Estimates for ideal, clean interfaces

rhombohedral MoS2(0001)/cubic AlSb(111)B by ML-r²SCAN+rVV10 => work of separation per unit area 0.27 J/m²
Im-3m Li(110) on Pnma NaMgF3(001) by ML-r²SCAN+rVV10 (remark: this method failed a lab check: work of separation) => work of separation per unit area 0.67 J/m²
orthorhombic RuP2(010)/tetragonal CuInSe2(101) by ML-r²SCAN+rVV10 => work of separation per unit area 0.86 J/m²
cubic CoAl(110)/TaN(10-10) [P-6m2] by ML-r²SCAN+rVV10 => work of separation per unit area 2.41 J/m²
trigonal PtSe2(0001)/hexagonal Ru(10-10) by ML-r²SCAN+rVV10 => work of separation per unit area 2.13 J/m²
hexagonal Tm(10-10)/hexagonal Ti2AlC(0001) by ML-r²SCAN+rVV10 => work of separation per unit area 3.01 J/m²
cubic K2PtCl6(100)/tetragonal Ca4As2O(001) by ML-r²SCAN+rVV10 => work of separation per unit area 0.55 J/m²
Pnma ZrGe(001) on I4/mmm ZrH2(101) by ML-r²SCAN+rVV10 => work of separation per unit area 1.86 J/m²